Estimates from a network trained on simulations for possibly hypothetical materials

compound, symmetry, case, method, remark, result
Na4PtPdC12, P4/mmm, -, ML-HSE06, -, static dielectric constant ε_0 6.55
β-Al1.25In0.25Ga0.5O3/β-Al1.5Ga0.5O3 on β-In0.5Ga1.5O3(−201), -, -, an ML model of a dielectric-dependent hybrid + spin-orbit coupling, this method failed a lab check, VBO (β-Al1.25In0.25Ga0.5O3 relative to β-Al1.5Ga0.5O3) 0.17 eV
Co-doped Ti at 750 K, -, -, ML-r2SCAN, -, free energy change per solute atom on segregation from the bulk to grain boundaries -0.66 eV
zinc, No. 225, dilute-limit Cu incorporation, ML-r2SCAN, -, solution energy relative to the elemental solute 0.06 eV
Al0.6Y0.4O1.5/4H-SiC, -, -, ML-r2SCAN with hybrid band edges, a learned potential made the glass; this method failed a lab check, conduction band offset (barrier for electrons) 0.78 eV
Ni3CoCa8(011), No. 51, -, an ML model of the study of adsorption in HSE06 (starting from r2SCAN's structures), -, energy of oxygen adsorption with the Heyd–Scuseria–Ernzerhof (HSE06) functional -2.14 eV
Cu2CdGeTe2Se2, No. 42, substitutional Al on the Ge site (Al_Ge), ML-r2SCAN+rVV10 with HSE06 band edges, further charges may be stable, acceptor level (0/−) above E_v 0.02 eV
strontium tungsten oxide glass (W/(Sr+W) = 0.27), -, -, ML-r2SCAN+rVV10, a learned potential made the glass, Young modulus 48.0 GPa